Crystal & Theory & Remark & Density [g/cm³] \\
\hline
glassy Fe61Co21P18 & ML-r²SCAN & a learned potential made the glass & 7.43 \\